# Neural-network predictions for real and hypothetical materials

## As$_4$BaHfSrTi (Pm)
ML-r²SCAN+rVV10 results
states at Fermi level with spin-orbit coupling: 0.119 per eV per atom